Values estimated by a neural network for possibly hypothetical materials.

[ML-r2SCAN+rVV10] Al2Zn5P2Se7 (Pnn2, no. 34): G = 28.6 GPa
[ML-DFT-r2SCAN] Li3Cu3Mg2 (Pmmm, no. 47): predicted energy gap = 0.00 eV